Formula, Space group, Case, Functional, Remark, Acceptor ionization energy (0/-) [eV]
CuC2N3, Cmcm, Zn_Cu center, ML-HSE06, further charges may be stable, 3.0